Estimated by a model fitted to DFT

According to ML-HSE06, the Sr_Sc substitutional defect paired with F on the O sublattice at nearest-neighbour distance in cubic Sc2O3 (Ia-3) has a binding energy (positive if they attract) (Fermi level at mid-gap) of 0.6 eV.

At the ML-estimated HSE06 level, a H interstitial beside a Cr interstitial in 2H-AlN (remark: shallow levels aren't counted) shows a thermodynamic charge transition level (+1/0) from the valence band of 3 eV.

According to ML-predicted HSE06, titanium in place of one gallium atom beside iron on the gallium site in CuAu-I ordered InGaAs2 (P-4m2) (an ordered alloy) (remark: shallow levels aren't counted) has a E(+1/0) − E_VBM of 0.1 eV.

At the ML-r2SCAN level, Lu migration by the vacancy mechanism in SiC (P63mc) (4H, on Si's site, paired with a vacancy of Si, charge -1) shows an activation energy for migration of 4.27 eV.